Estimates, from a fitted model

# ML-estimated thermal conductivity [W/(cm K)]; ML-estimated modulus of compression [GPa]; ML-estimated Vickers hardness [GPa]; ML-estimated volume per atom [Å³ per atom]
Cu0.05Ag2.95Se2 0.00253 55 0.55 21.7
Li8SiS6 0.0279 40.6 2.4 16.66
MgSb2S4 0.0141 28.4 1.1 24.1
ZnSiP0.1As1.9 0.098 77 9 21.3
Fe3B5O12 0.126 189 15 8.81
SiTeSn 0.104 36.7 1.9 27.5
TbTlSe2 0.0108 41.8 1.5 28.7
molybdenum trisulfide 0.079 35.5 2.6 19.76
PAu3S4 (Pmn21) 0.0105 30.8 1.5 21.6
Na2YbIO5 0.0202 58 3.6 14.34
europium hafnate 0.0276 180 13 13.28
YbMg2Te2 0.0158 38.4 2.2 28.8
Tl0.6Ho0.4P (Pm-3m) 0.0318 63 3.6 23.9
Rh10SiP3 0.085 240 7.8 13.40
LaNd0.4In0.6S3 0.0103 74 2.7 23.3
SrGa2SnS6 0.0099 39.6 3.8 23.5